Compound & Method & Remark & Work of interfacial separation [J m-2] \\
\hline
F$\bar{4}$3m HfPdSn(110) grown on Fd$\bar{3}$m La$_{2}$Zr$_{2}$O$_{7}$(110) & ML-r²SCAN+rVV10 & this method failed a lab check & 1.19 \\
Fm$\bar{3}$m Pd(100) grown on Fm$\bar{3}$m KH(100) & ML-r²SCAN+rVV10 & this method failed a lab check & 1.43 \\
P6$_{3}$/mmc Ti$_{2}$AlC(0001) grown on Fm$\bar{3}$m Ni(111) & ML-r²SCAN+rVV10 & this method failed a lab check & 5.21 \\
Fm-3m Ca(110) on Pna21 ZnSiN2(120) & ML-r²SCAN+rVV10 & this method failed a lab check & 2.42 \\
Fd-3m LuRh2(111) on P42/mnm TiO2(101) & ML-r²SCAN+rVV10 & this method failed a lab check & 2.83 \\
Pm$\bar{3}$m KHgF$_{3}$(100) grown on Fm$\bar{3}$m CaF$_{2}$(111) & ML-r²SCAN+rVV10 & this method failed a lab check & 0.78 \\
P3121 GaPO4(0001) on P63/mmc Ti(10-10) & ML-r²SCAN+rVV10 & this method failed a lab check & 4.13 \\
P6$_{3}$/mmc Tl(10$\bar{1}$1) grown on Pbcn V$_{2}$C(110) & ML-r²SCAN+rVV10 & this method failed a lab check & 2.67 \\
I4/mmm XeF$_{2}$(101) grown on P6$_{3}$/mmc WSe$_{2}$(0001) & ML-r²SCAN+rVV10 & this method failed a lab check & 0.19 \\
P4/nmm SrHBr(001) on C2/m As2Te3(201) & ML-r²SCAN+rVV10 & this method failed a lab check & 0.19 \\
P3$_{1}$21 Te(10$\bar{1}$0) grown on F$\bar{4}$3m GaN(110), fit 2 & ML-r²SCAN+rVV10 & this method failed a lab check & 0.68 \\
Im$\bar{3}$m Mo(110) grown on R$\bar{3}$m Ca$_{2}$AsI(10$\bar{1}$4), fit 2 & ML-r²SCAN+rVV10 & this method failed a lab check & 1.45 \\
P6$_{3}$cm GdInO$_{3}$(10$\bar{1}$0) grown on Cmcm ZrGe$_{2}$(010) & ML-r²SCAN+rVV10 & this method failed a lab check & 2.23 \\
P4/nmm LiOH(001) grown on R$\bar{3}$m CuGaO$_{2}$(01$\bar{1}$2) & ML-r²SCAN+rVV10 & this method failed a lab check & 0.53 \\
Pm-3m LuMg(100) on P4/mmm CoPt(101) & ML-r²SCAN+rVV10 & this method failed a lab check & 3.97 \\
Pm$\bar{3}$m ScPt$_{3}$(110) grown on Pnma SnS(100) & ML-r²SCAN+rVV10 & this method failed a lab check & 2.01 \\
P4$_{2}$/mnm TiO$_{2}$(100) grown on Pnma LaGaO$_{3}$(001) & ML-r²SCAN+rVV10 & this method failed a lab check & 2.15 \\
Fm$\bar{3}$m Cu(111) grown on P6$_{3}$/mmc MnBi(10$\bar{1}$1) & ML-r²SCAN+rVV10 & this method failed a lab check & 2.05 \\
Cmc2$_{1}$ ZrGeTe$_{4}$(010) grown on Im$\bar{3}$m W(100) & ML-r²SCAN+rVV10 & this method failed a lab check & 2.37 \\
Pm$\bar{3}$m NbRh$_{3}$(110) grown on P6$_{3}$22 BaAl$_{2}$O$_{4}$(0001) & ML-r²SCAN+rVV10 & this method failed a lab check & 2.35 \\
Immm Nb$_{3}$B$_{4}$(001) grown on P$\bar{6}$m2 WN(10$\bar{1}$0) & ML-r²SCAN+rVV10 & this method failed a lab check & 3.75 \\
Fm-3m Pt(100) on P4/mmm TaRu(101) & ML-r²SCAN+rVV10 & this method failed a lab check & 5.62 \\
Fm-3m BaS(100) on P42/mnm Bi2MgO6(100) & ML-r²SCAN+rVV10 & this method failed a lab check & 1.13 \\
Pnma NiSi(011) grown on F$\bar{4}$3m InSb(110) & ML-r²SCAN+rVV10 & this method failed a lab check & 1.36 \\
R3m MoS2(0001) on 4H SiC(0001)B, fit 2 & ML-r²SCAN+rVV10 & this method failed a lab check & 0.77 \\
P63/mcm Zr5Ge3(10-10) on Pa-3 PdSb2(100) & ML-r²SCAN+rVV10 & this method failed a lab check & 2.77 \\
C2/c GdNbO$_{4}$(010) grown on P4$_{2}$/mnm TiO$_{2}$(110) & ML-r²SCAN+rVV10 & this method failed a lab check & 0.81 \\
Pm$\bar{3}$m Ti$_{3}$InN(100) grown on Pnma LaLuO$_{3}$(001), fit 4 & ML-r²SCAN+rVV10 & this method failed a lab check & 2.13 \\
Fm$\bar{3}$m Cu(100) grown on Immm Rb$_{2}$PtS$_{2}$(011) & ML-r²SCAN+rVV10 & this method failed a lab check & 0.66 \\
P6$_{3}$/mmc LiNbO$_{2}$(0001) grown on Fm$\bar{3}$m TaN(100), fit 2 & ML-r²SCAN+rVV10 & this method failed a lab check & 0.87 \\
Ibam Ba2ZnSb2(011) on P63/mmc K3As(0001) & ML-r²SCAN+rVV10 & this method failed a lab check & 0.59 \\
P21/m NbSe3(001) on I4/m Ba2CaWO6(001) & ML-r²SCAN+rVV10 & this method failed a lab check & 0.73 \\